Estimates for ideal, clean interfaces

bcc W(111) on a Rh(111) substrate | ML-r2SCAN+rVV10 | work of separation 5.29 J/m²